Machine-learning estimates, not calculations

Formula	Method	Remark	Work of separation [J/m²]
RuSb2 (101) [Pnnm]/CdTe (100) [F-43m] stack	ML-estimated r2SCAN+rVV10	-	0.9
ZnP2 (001) [P4_32_12]/LiNbO2 (0001) [P6_3/mmc] stack	ML-estimated r2SCAN+rVV10	-	0.6
Fm-3m LiCl(100) on Ibam SiS2(010)	ML-estimated r2SCAN+rVV10	-	0.2
Th (100) [Fm-3m]/Ru (10-11) [P6_3/mmc] stack	ML-estimated r2SCAN+rVV10	-	4.3
Zr9S2 (001) [I4_1/amd]/V3Si (100) [Pm-3n] stack	ML-estimated r2SCAN+rVV10	-	4
Nb3Sn (110) [Pm-3n]/GaP (110) [F-43m] stack	ML-estimated r2SCAN+rVV10	this method failed a lab check: work of separation	3.5
LaMg (110) [Pm-3m]/LaTaO4 (001) [P2_1/c] stack	ML-estimated r2SCAN+rVV10	this method failed a lab check: work of separation	1.6
Ti3AlC2 (0001) [P6_3/mmc]/ScSi (001) [Cmcm] stack	ML-estimated r2SCAN+rVV10	-	3.1
MgAu (110) [Pm-3m]/Ca4Sb2O (001) [I4/mmm] stack	ML-estimated r2SCAN+rVV10	this method failed a lab check: work of separation	1.1
YSi2 (001) [I4_1/amd]/LaRu2 (111) [Fd-3m] stack	ML-estimated r2SCAN+rVV10	-	3
Co2Si (001) [Pnma]/Ti2AlN (10-10) [P6_3/mmc] stack	ML-estimated r2SCAN+rVV10	-	2.3
C (0001) [P6_3/mmc]/Bi4Te3 (10-14) [R-3m] stack	ML-estimated r2SCAN+rVV10	this method failed a lab check: work of separation	0.3
ThNi2 (10-10) [P6/mmm]/TiO2 (101) [I4_1/amd] stack	ML-estimated r2SCAN+rVV10	this method failed a lab check: work of separation	1.9
Cu3Au (111) in contact with TiSi-terminated Ti5Si3 (0001)	ML-estimated r2SCAN+rVV10	this method has passed no lab check, and failed one on pairs that react	2.8
CoPt (101) [P4/mmm]/RuAs2 (010) [Pnnm] stack	ML-estimated r2SCAN+rVV10	this method failed a lab check: work of separation	2.5
Li3N (10-10) [P6/mmm]/CuCl (110) [F-43m] stack	ML-estimated r2SCAN+rVV10	-	0.4